Ti3Ca3O (Fd-3m), neutral V_Ti, titanium-rich environment
functional: ML-r2SCAN
formation energy: 1.31 eV